Formula & Space group & Case & Functional & Remark & Result \\
\hline
Al5Ga3Sb8 & P-4, no. 81 & - & ML-r2SCAN+rVV10 & - & m_e* 0.228 m0 \\
Sb2Te2Se (0001) (R-3m)/boron suboxide (10-11) (R-3m) & - & - & ML-r2SCAN+rVV10 with HSE06 band edges & - & valence-band edge of Sb2Te2Se above that of B6O 1.04 eV \\
SrCsP & Pnma, no. 62 & - & ML-r2SCAN & - & K_0 22.7 GPa \\
Sc6GeTe3Se2 & C2/m & - & ML-r2SCAN+rVV10 & - & K_0 76 GPa \\
Se4H14F2N2O10P2U2 & P-1, no. 2 & (023) surface plane, from the bulk band edges & ML-r2SCAN+rVV10 & - & ionization potential (IP) 6.55 eV \\
AlZn2O2N & P3m1, no. 156 & - & ML-r2SCAN+rVV10 & - & elastic shear modulus 68 GPa \\
Zn3P4S & P-1, no. 2 & P/S site exchange, charge: 0 & ML-r2SCAN+rVV10 & - & formation energy of a close antisite pair 0.51 eV \\
Y4Mg3Ge4 & C2/m, no. 12 & - & ML-r2SCAN & - & K_0 68 GPa \\
Pd5Mn2V & Pbam, no. 55 & - & ML-r2SCAN & - & plasma frequency 3.46 eV \\
C9H6DyN3O7 & P-1 & - & ML-r2SCAN+rVV10 & - & m_e* 6.0 m0 \\
InScO3 & P63cm, no. 185 & absolute temperature 300 K & ML-r2SCAN & - & isotopically pure lattice thermal conductivity 5.1 W/(m·K) \\
amorphous 68.4MgO–21.7Ga2O3–9.9In2O3 (mol%) & - & - & ML-r2SCAN+rVV10 & a learned potential made the glass & elastic modulus 118 GPa \\
AgSmSb2 & P4/nmm, no. 129 & (110) surface plane & ML-r2SCAN & - & specific surface energy 0.80 J m-2 \\
Cd4CaS5 & R3m & S on Ca's site & ML-r2SCAN with HSE06 band edges & further charges may be stable & ε(-/0) − E_v 1.80 eV \\
Fe8Zn2Mn2MgYb & P-3m1, no. 164 & (11-20) surface plane & ML-r2SCAN & - & specific surface energy 1.72 J m-2 \\
Si3H25S36O2F13 & C2221 & - & ML-r2SCAN+rVV10 & - & m_e* 3.3 m0 \\